# Estimates from a network trained on simulations for materials that may not exist (not calculations)

When In5CuSr [P4/mmm, No. 123] is calculated with ML-DFT-r2SCAN, the interband ε2 at 2 eV is 18.2.
We ran ML-DFT-r2SCAN on PtSmP [Amm2, No. 38] and found that its product of resistivity and electron mean free path along the least favourable axis is 29.9 ×10⁻¹⁶ Ω m².
We ran ML-DFT-r2SCAN on ZnCuAu [I4mm] and found that its product of resistivity and electron mean free path along the least favourable axis is 8.6 ×10⁻¹⁶ Ω m².
When AlZn3Zr3 [Imm2, No. 44] is calculated with ML-DFT-r2SCAN, the cohesion energy calculated with SO coupling is 3.92 eV atom⁻¹.